Learned estimates of DFT results for real and hypothetical materials

Compound, Space group, Method, Result
La3RhGa3, "Cmcm, No. 63", ML-r²SCAN, resistivity–mean free path product along the worst axis 38.9 ×10⁻¹⁶ Ω m²
NaC3O3, "Fddd, No. 70", ML-r2SCAN shifted to the HSE06 gap, birefringence Δn at long wavelengths 1.11
SrCo2CrO6, "Pmmm, No. 47", ML-r2SCAN shifted to the HSE06 gap, real refractive index (589 nm) 2.61
Be3CuSi5Ni7, "Pmn2_1, No. 31", ML-r²SCAN, predicted band-gap energy (incl. SOC) 0.01 eV